Estimated by a model fitted to DFT

According to ML-predicted r2SCAN+rVV10, a Ta5B6(010) (Cmmm)/Co2Si(101) (Pnma) junction has a separation work of 6.1 J/m².

At the ML-predicted r2SCAN+rVV10 level, a ZrB2(10-11) (P6/mmm)/VN(100) (Fm-3m) junction shows a separation work of 2.7 J/m².